Approximate values from a learned model for known or invented materials (not simulated directly)

Compound  Space group  Case  Functional  Ionization potential [eV]
orthorhombic CaB4Se7 (010) surface  Pmn21, orthorhombic  from the bulk band edges  ML-r²SCAN  5.45
orthorhombic Au3AsS4 (010) surface  Pmn21, orthorhombic  from the bulk band edges  ML-r²SCAN  5.58
double perovskite La2FeCrO6 (100) surface  P21/c, monoclinic  from the bulk band edges  ML-r2SCAN+U  5.08
triclinic CsKMo3O10 (01-1) surface  P-1, triclinic  from the bulk band edges  ML-r²SCAN  7.17
Na4Li8La3In9Se12S12  P212121  (011) surface, from the bulk band edges  ML-r²SCAN  5.75
orthorhombic Zn2InNS2 (110) surface  Cmc21, orthorhombic  from the bulk band edges  ML-r²SCAN  6.02
tetragonal copper iron diselenide (110) surface  P-42m, tetragonal  from the bulk band edges  ML-r²SCAN  5.48
monoclinic gallium iron oxide (13-1) surface  Cm, monoclinic  from the bulk band edges  ML-r2SCAN+U  7.04
triclinic BaLaNbO5 (1-10) surface  P1, triclinic  from the bulk band edges  ML-r2SCAN+U  5.54
Al3O3N  Pnma  (001) surface, from the bulk band edges  ML-r²SCAN  7.99
orthorhombic Sc2Zr2O7 (031) surface  Amm2, orthorhombic  from the bulk band edges  ML-r²SCAN  6.64
monoclinic LaPdF7 (11-1) surface  P21/c, monoclinic  from the bulk band edges  ML-HSE06  10.46
monoclinic Pb2HfTiO6 (100) surface  Cm, monoclinic  from the bulk band edges  ML-HSE06  6.03
tetragonal LiMg2BSe4 (110) surface  I-42m, tetragonal  from the bulk band edges  ML-HSE06  6.51
tetragonal beryllium phosphorus nitride (102) surface  I-42d, tetragonal  from the bulk band edges  ML-HSE06  8.10
cubic Rb6CdBr8 (100) surface  Fm-3m, cubic  from the bulk band edges  ML-r2SCAN+rVV10  5.92